Ta5Mn4Ru (P4/mmm) | ML-r²SCAN | E$_{form}$ -0.20 eV per atom